hafnium(0001) in contact with ditungsten carbide (101) by ML-r2SCAN+rVV10 (remark: this method failed a lab check) → work of separation 5.00 J/m²
lanthanum(111) in contact with tantalum pentoxide (110) by ML-r2SCAN+rVV10 (remark: this method failed a lab check) → work of separation 2.23 J/m²
gallium(010) in contact with yttrium phosphate (100) by ML-r2SCAN+rVV10 (remark: this method failed a lab check) → work of separation 0.60 J/m²
Sb(0001) on B-ended MgB2(0001) (aluminium diboride structure) by ML-r2SCAN+rVV10 (remark: this method failed a lab check) → work of separation 1.34 J/m²
K(110) on B-ended VB2(0001) (aluminium diboride structure) by ML-r2SCAN+rVV10 (remark: this method failed a lab check) → work of separation 1.77 J/m²
niobium(110) in contact with N-terminated molybdenum mononitride (11−20) by ML-r2SCAN+rVV10 (remark: this method failed a lab check) → work of separation 4.17 J/m²
ruthenium(0001) in contact with calcium stannate (001) by ML-r2SCAN+rVV10 (remark: this method failed a lab check) → work of separation 2.27 J/m²
strontium(111) in contact with lanthanum oxide (0001) by ML-r2SCAN+rVV10 (remark: this method failed a lab check) → work of separation 0.64 J/m²
potassium(110) in contact with tellurium dioxide (101) by ML-r2SCAN+rVV10 (remark: this method failed a lab check) → work of separation 1.18 J/m²
Zr(0001) on LaAlO3(11−20) (rhombohedral perovskite structure) by ML-r2SCAN+rVV10 (remark: this method failed a lab check) → work of separation 2.15 J/m²
osmium(0001) in contact with Ti-terminated Ti2AlC(0001) by ML-r2SCAN+rVV10 (remark: this method failed a lab check) → work of separation 6.13 J/m²
Ni(001) on CdF2(110) (fluorite structure) by ML-r2SCAN+rVV10 (remark: this method failed a lab check) → work of separation 1.45 J/m²
Pt3Sn(111) on Li2O(111) (antifluorite structure) by ML-r2SCAN+rVV10 (remark: this method failed a lab check) → work of separation 0.76 J/m²
nickel monoaluminide (110) in contact with nickel germanide (011) by ML-r2SCAN+rVV10 (remark: this method failed a lab check) → work of separation 2.36 J/m²
Al3Sc(111) on Ti-ended Ti5Si3(10−11) (Mn5Si3 structure) by ML-r2SCAN+rVV10 (remark: this method failed a lab check) → work of separation 2.82 J/m²
Pd(001) on VB(101) (CrB structure) by ML-r2SCAN+rVV10 (remark: this method failed a lab check) → work of separation 4.40 J/m²